Approximate values: calculated results with some random noise added.

The entry for Re replacing W adjacent to Cl replacing S in 2H-tungsten disulfide (P63/mmc, hexagonal) (remark: at or just beyond a band edge in HSE06) records the approximate HSE06 charge-state transition level (+2/+1) under the CBM as about 1.82 eV.
Turning to the Mo Σ13(320) GB (structure 2) with one C interstitial at site 1, the approximate r2SCAN per-defect segregation energy amounts to about -2.1 eV.
Approximate r2SCAN puts the migration barrier for 3D diffusion for the Zn–vacancy pair moving on the Mo sublattice in bcc molybdenum at 0.94 eV.
Within approximate HSE06 with spin–orbit coupling, the conduction band step from the first layer to the second layer for InP/In0.9375Al0.0625As0.5P0.5 on InP(001) comes to about -0.29 eV.
